Mg(10-10)/1L SnS junction; ML-r²SCAN+rVV10; Wad (unrelaxed): 0.7 J/m²
a-Si0.46Ta0.29Sc0.25O2.02; an ML model of a learned potential; density (d): 4.1 g cm⁻³